Machine-learning estimates, not calculations

rutile tin dioxide [P4_2/mnm], (Na_Sn + Ca_Sn) complex
functional: ML-predicted hybrid DFT (HSE06)
remark: shallow levels aren't counted
charge-state transition level (1−/2−) referenced to the VBM: 1.71 eV